Surrogate-model predictions for materials that may not exist:

ML-r²SCAN+rVV10 run on Pmmn Ag3Sn(001) on Fd-3m Si(100), fit 3 (remark: this method failed a lab check) finished: work of separation = 1.7 J/m²